Surrogate-model predictions

bulk hexagonal BN, Be on B's site next to interstitial Na by ML-estimated HSE06 => energy gain upon Be_B(-1) + Na_i(+1) → Be_B–Na_i(0) 1.6 eV
zinc-blende CdTe, substitutional arsenic on the tellurium sublattice paired with substitutional silicon on the cadmium sublattice by surrogate HSE06 => charge-neutral pair binding energy 1.96 eV
fluorite CaF2, nitrogen substituting for fluorine paired with titanium on the calcium site by surrogate HSE06 => binding energy (positive if they attract) (N_F(+2) + Ti_Ca(+2) → N_F–Ti_Ca(+4)) -0.58 eV
rutile TiO2, F at an O site next to Zr replacing a Ti atom by estimated HSE06 => binding energy of the pair in charge state +1 -0.09 eV
wurtzite AlN, extra Ni atom between lattice sites immediately neighbouring Sc at a site normally held by Al by surrogate HSE06 => defect-pair binding energy for Sc_Al(0) + Ni_i(+1) → Sc_Al–Ni_i(+1) 0.24 eV
bulk 2H-MoS2, Re on Mo's site next to interstitial Li by ML-predicted HSE06 => reaction energy gain for Re_Mo(0) + Li_i(+1) + e⁻ → Re_Mo–Li_i(0) -0.05 eV
ferroelectric orthorhombic HfO2, Cu_Hf-Fe_i pair by ML-estimated HSE06 => binding energy (positive if they attract) (Cu_Hf(-3) + Fe_i(-2) → Cu_Hf–Fe_i(-5)) 0.1 eV
monoclinic ZrO2 (P21/c), complex of Cl substituting for O and C on the Zr sublattice at nearest-neighbour separation by ML-estimated HSE06 => association energy for C_Zr(-4) + Cl_O(+1) → C_Zr–Cl_O(-3) 2.84 eV
Si-I, W_Si-Li_i pair by ML-estimated HSE06 => binding energy (positive if they attract) (between neutral defects) 0.4 eV
zinc-blende GaAs, complex of manganese in place of one gallium atom and a vacancy on the gallium site by ML-predicted HSE06 => binding energy of the -3 complex -0.1 eV
germanium, interstitial Cl next to interstitial Li by ML-HSE06 => binding energy (positive if they attract) (Fermi level at mid-gap) 0.03 eV
zinc-blende ZnTe, F at a site normally held by Te in the first coordination shell of the P-on-Zn substitution by ML-estimated HSE06 => E_B (neutral) 1.88 eV
zinc-blende GaP, Be_Ga-Sc_Ga pair by ML-estimated HSE06 => neutral binding energy 0.05 eV
α-Al2O3, single O vacancy in the first coordination shell of a single Mn atom replacing Al by surrogate HSE06 => energy released by the reaction Mn_Al(0) + v_O(+2) → Mn_Al–v_O(+2) 0.63 eV
3C-SiC, complex of B at a Si site and O substituting for Si by estimated HSE06 => complex binding energy, B_Si(-1) + O_Si(+2) → B_Si–O_Si(+1) 1.5 eV
β-Ga2O3 (C2/m), Zr_Ga-Co_i pair by surrogate HSE06 => association energy for Zr_Ga(+1) + Co_i(+2) → Zr_Ga–Co_i(+3) -0.91 eV
InGaZnO4 (P2/m), O_i interstitial beside a La_Zn substitution, an ordered alloy by ML-HSE06 => fixed-charge binding energy (q = +1) 0.19 eV
zinc-blende ZnS, In on Zn's site next to Mg on Zn's site by ML-HSE06 => binding energy of the neutral pair 0.03 eV
rutile germania, complex of vanadium in an interstitial position and phosphorus substituting for germanium by ML-predicted HSE06 => binding energy (positive if they attract) (between neutral defects) 1.65 eV
HfZrO4 (Pc), Li on Zr's site next to Sc on Hf's site, an ordered alloy by ML-predicted HSE06 => complex binding energy, Li_Zr(+1) + Sc_Hf(0) → Li_Zr–Sc_Hf(+1) 1.05 eV
C (Fd-3m), single C vacancy immediately neighbouring an interstitial Cu atom by surrogate HSE06 => binding energy of the pair in charge state +1 4.31 eV
bixbyite Y2O3, Zr on the Y site beside As substituting for O by ML-HSE06 => binding energy for E_F pinned at the conduction band's bottom 0.6 eV
wurtzite GaN (P63mc), 1NN complex of one Sr atom in place of a host Ga atom with As substituting for N by ML-estimated HSE06 => complex binding energy, As_N(+1) + Sr_Ga(+1) + 2 h⁺ → As_N–Sr_Ga(+4) 1.42 eV
α-quartz SiO2, Cd replacing a Si atom next to an O vacancy by estimated HSE06 => binding energy (positive if they attract) (Cd_Si(-1) + v_O(0) → Cd_Si–v_O(-1)) 3.51 eV